Machine-learning estimates, not calculations

Q: What does surrogate HSE06 give for Cl at a site normally held by C and the F_C substitutional defect on neighbouring sites in 4H-SiC (P63mc)?
A: The binding energy (positive if they attract) (Cl_C(+3) + F_C(+1) → Cl_C–F_C(+4)) is -0.14 eV.

Q: What does estimated HSE06 give for the Ni_i defect next to S substituting for O in monoclinic HfO2 (P21/c)?
A: The binding energy (positive if they attract) (S_O(0) + Ni_i(+1) → S_O–Ni_i(+1)) is 0.52 eV.

Q: What does ML-estimated HSE06 give for a complex of sodium in place of one aluminum atom and a V_Al vacancy in theta-Al2O3 (C2/m)?
A: The defect-pair binding energy for Na_Al(-1) + v_Al(-1) → Na_Al–v_Al(-2) is 0.79 eV.

Task: estimate the estimated HSE06 result for the As_Al-Li_Al complex in 2H-AlN.
Answer: complex binding energy for total charge +1 1.47 eV

Task: estimate the estimated HSE06 result for palladium on the silicon site next to the silicon vacancy in silicon.
Answer: binding energy (positive if they attract) (Fermi level at the valence band's top) 1.71 eV

Q: What does ML-HSE06 give for Ti at a Ga site paired with Zn replacing a Ga atom in wurtzite GaN?
A: The binding energy (positive if they attract) (Ti_Ga(+1) + Zn_Ga(-1) → Ti_Ga–Zn_Ga(0)) is 0.62 eV.